## non-crystalline Se₀.₄₈Si₀.₂₈S₀.₂₄
ML-r2SCAN+D3 results
remark: a learned potential made the glass
energy of formation per atom: -0.4 eV per atom

## Ti₅Si₄ (001) [P4₁2₁2] on Ta (110) [Im3̄m]
ML-r2SCAN+rVV10 results
remark: this method failed a lab check
ideal work of separation (W_sep): 4.3 J m⁻²

## CdC₄O₄·2H₂O [P2₁/c, no. 14], temperature: 300
ML-r²SCAN results
isotropic average of the lattice thermal conductivity tensor at 300 K without isotopic disorder (phonon Boltzmann equation, r2SCAN meta-GGA): 1.8 W m-1 K-1

## MgBr₂ (0001) [P3̄m1]/Dy₂O₃ (110) [Ia3̄] heterostructure
ML-r2SCAN+rVV10 with HSE06 band edges results
remark: 4f levels left out
VBO (MgBr₂ relative to Dy₂O₃): -2.1 eV

## Be1 Br5 Rb1 Zn1 [C2/c, no. 15]
ML-r2SCAN+rVV10 results
electron band mass: 0.4 mₑ

## Cd1 In2 P2 Te1 [Imm2, no. 44]
ML-r²SCAN results
G: 25 GPa

## monolayer BiOI/NbS₂
ML-r2SCAN+rVV10 with HSE06 band edges results
remark: this method failed a lab check
n-SBH: 1.3 eV

## Pb2 Se3 Tl1 [Immm, no. 71]
ML-r2SCAN+rVV10 results
bulk elastic modulus: 49 GPa

## R-3m SrNiF6(11-20) on I-42d CuInSe2(101)
ML-r2SCAN+rVV10 with HSE06 band edges results
VBO (SrNiF₆ relative to CuInSe₂): -2.9 eV

## film of InP₃ on AlGaN₂ (0001)
ML-r²SCAN results
interfacial energy: 1.5 J m⁻²

## Al4 Cu2 Sc3 [C2/m, no. 12]
ML-r²SCAN results
estimated electronic band gap: 0.0 eV

## a-Co₀.₄₇B₀.₂₂Sc₀.₂Fe₀.₁₁
ML-r²SCAN results
remark: a learned potential made the glass
dens.: 6.4 g/cm³

## amorphous Zr61Hf32Ge7 oxide
ML-r2SCAN with HSE06's shift results
remark: a learned potential made the glass; this method failed a lab check
estimated Tauc optical gap: 5.2 eV

## FePt/a-ZrO₂ stack
ML-r²SCAN results
remark: a learned potential made the glass; this method failed a lab check
EWF: 4.7 eV

## ZnGeN₂ (010) [Pna2₁] on Ta₂O₅ (100) [C2/c]
ML-r2SCAN+rVV10 results
remark: this method failed a lab check
ideal work of separation (W_sep): 2.3 J m⁻²

## a-Ca₀.₉Hf₀.₁O₁.₁ on top of InAs
ML-r2SCAN with hybrid band edges results
remark: a learned potential made the glass; this method failed a lab check
conduction band offset (CBO, barrier for electrons): 2.9 eV